Properties predicted by machine learning for possibly hypothetical materials (not first-principles results)

With ML-r2SCAN shifted to the HSE06 gap, we obtain for Na3In3CuO8 in R-3m an index of refraction at 589 nm for light polarized perpendicular to the c-axis of 2.51. With ML-r2SCAN shifted to the HSE06 gap, we obtain for Rb2Bi2Ga2O7 in P-3m1 an index of refraction at 589 nm for light polarized perpendicular to the c-axis of 1.88.